Estimated by a model fitted to DFT

surrogate r2SCAN+rVV10 gives V3Ge(111) with an yttrium diboride (10-10) overlayer an ideal work of separation (W_sep) of 6 J m⁻².
surrogate r2SCAN+rVV10 gives platinum(001) on diniobium carbide (01−11) (anti-CdI2 type) (remark: this method has passed no lab check, and failed one on pairs that react) a separation work of 4.9 J m⁻².
surrogate r2SCAN+rVV10 gives nickel diantimonide (110) with a silver(111) overlayer an ideal work of separation (W_sep) of 1.8 J m⁻².
surrogate r2SCAN+rVV10 gives Fd-3m HfMo2(111) on P-3m1 Pr2O3(0001) (remark: this method failed a lab check: work of separation) an ideal work of separation (W_sep) of 2.1 J m⁻².
surrogate r2SCAN+rVV10 predicts that beryllium(10-11) with a Nb2Se(001) overlayer has an ideal work of separation (W_sep) of 1.5 J m⁻².
surrogate r2SCAN+rVV10 gives ZnPtF6(01-12) with a trigonal silica(10-10) overlayer an ideal work of separation (W_sep) of 3 J m⁻².
surrogate r2SCAN+rVV10 predicts that sodium peroxide (10-10) with an indium arsenide (110) overlayer has an ideal work of separation (W_sep) of 1.2 J m⁻².
surrogate r2SCAN+rVV10 predicts that P-62m SrP(10-10) on Ama2 Sr2SnS4(010) has an ideal work of separation (W_sep) of 1 J m⁻².